Estimates for ideal, clean interfaces

We ran surrogate r²SCAN+rVV10 on a film of NiB (010) on hexagonal Si₃N₄ (10-10) (remark: this method failed a lab check: work of separation) and found that its work of interfacial separation is 1.91 J/m^2.
When a film of BaAg₅ (11-21) on In (110) is calculated with surrogate r²SCAN+rVV10, the work of interfacial separation is 1.5 J/m^2.
We ran surrogate r²SCAN+rVV10 on a film of AlGaN₂ (010) [wurtzite (10-10)] on Ba₂TiO₄ (010) and found that its work of interfacial separation is 1.12 J/m^2.
When the TiAl (101)/ZrSi₂ (001) interface is calculated with surrogate r²SCAN+rVV10 (remark: this method has passed no lab check, and failed one on pairs that react), the work of separation (WoS) is 3.13 J/m^2.
We ran surrogate r²SCAN+rVV10 on a film of Ru (0001) on Nb₃Ge (111) and found that its work of interfacial separation is 4.49 J/m^2.
We ran surrogate r²SCAN+rVV10 on a film of SrHg (111) on TaRu (101) and found that its work of interfacial separation is 2.15 J/m^2.
When a film of Sb (01-15) on CaO (100) is calculated with surrogate r²SCAN+rVV10 (remark: this method failed a lab check: work of separation), the work of interfacial separation is 0.39 J/m^2.
When P63/mmc Zr(10-11) on P63/mmc GaSe(0001) is calculated with surrogate r²SCAN+rVV10 (remark: this method failed a lab check: work of separation), the work of interfacial separation is 1.64 J/m^2.
When a film of Nd₂O₂S (0001) on SrZn₂P₂ (0001) is calculated with surrogate r²SCAN+rVV10, the work of interfacial separation is 1.58 J/m^2.
When a film of GaGeTe (0001) on SiO₂ (001) [P4₁2₁2] is calculated with surrogate r²SCAN+rVV10, the work of interfacial separation is 0.57 J/m^2.
When a film of W₅Si₃ (100) on LiPd (0001) is calculated with surrogate r²SCAN+rVV10, the work of interfacial separation is 3.1 J/m^2.
When a film of PbCl₂ (100) on SnO₂ (100) is calculated with surrogate r²SCAN+rVV10, the work of interfacial separation is 0.69 J/m^2.